Q: What does ML-HSE06 give for amorphous (La2O3)0.547(SiO2)0.438(Y2O3)0.016 (remark: a learned potential made the glass)?
A: The predicted gap with tail states is 5.29 eV.

Task: estimate the ML-r²SCAN+rVV10 result for sodium calcium yttrium telluride (Na3CaY3Te7) (space group R3m).
Answer: hole mass 0.61 m_e

Task: estimate the ML-r²SCAN+rVV10 result for Fm-3m ErAs(100) on Pm-3m BaSnO3(100) (remark: this method failed a lab check).
Answer: work of separation 1.94 J/m²

Q: What does ML-r²SCAN+U give for the (001) surface of CaGa2O4 (space group Pnma) (from the bulk band edges)?
A: The ionization potential is 5.70 eV.